Properties predicted by machine learning for real and hypothetical materials (not simulated directly):

Compound	Symmetry	System	Theory	Remark	Result
hexagonal Ag<sub>2</sub>ZrF<sub>6</sub>	P-62m	S<sub>F</sub> center	ML-DD-RSH-CAM	further charges may be stable	ε(0/-1) − E<sub>v</sub> 4.07 eV
P63/mmc RhTe(10-11) on P21/c Ca3WO6(001)	-	-	ML-r2SCAN+rVV10	this method failed a lab check	work of separation W<sub>sep</sub> 0.97 J/m2
Os(0001) on K-ended KMgF3(001) (cubic perovskite structure)	-	-	ML-r2SCAN+rVV10 with HSE06 band edges	-	Schottky barrier to the conduction band 6.05 eV
amorphous arsenic-selenium-sulfur (12 at.% As, 33 at.% Se and 55 at.% S)	-	-	ML-r2SCAN+rVV10	a learned potential made the glass	modulus of elasticity 10.8 GPa